MnFe2WO8 in Cmmm by ML-HSE06 hybrid DFT => birefringence 0.352
triclinic ScGaF6 in P-1 by ML-HSE06 hybrid DFT => birefringence 0.008
rhombohedral Pb4Ti3GeO12 in R3m by ML-HSE06, of the electrons alone, at long wavelengths => birefringence 0.062
orthorhombic C4H7NO5 in P212121 by ML-r²SCAN and r²SCAN+rVV10 => birefringence 0.077
monoclinic MgSn(O2)2 in C2 by ML-HSE06 hybrid DFT => birefringence 0.153
triclinic LiCaAlP2 in P-1 by ML-r²SCAN, of the electrons alone, at long wavelengths => birefringence 0.092
Zn2P2Se6 in R-3 by ML-HSE06 hybrid DFT => birefringence 0.592
cubic thallium manganese fluoride in Pm-3m by ML-HSE06 hybrid DFT => birefringence 0.001
Ag2Ta4O11 in Cc by ML-r2SCAN meta-GGA => birefringence 0.062
hexagonal Na3Ca3InSb4 in P63mc by ML-r²SCAN and r²SCAN+rVV10 => birefringence 0.097
monoclinic Sr2NbN3 in C2/c by ML-r2SCAN meta-GGA => birefringence 0.104
Na3Ca3InP4 in P63mc by ML-HSE06 hybrid DFT => birefringence 0.061
monoclinic Ca2BiVO6 in P21/c by ML-r2SCAN meta-GGA => birefringence 0.093
Cs2PdAs2 in Cmcm by ML-r²SCAN and r²SCAN+rVV10 => birefringence 0.635
double perovskite La2MgRuO6 by ML-r²SCAN and HSE06 => birefringence 0.052
Sr14V6Re4Ni2O45 in P-1 by ML-HSE06 hybrid DFT => birefringence 0.044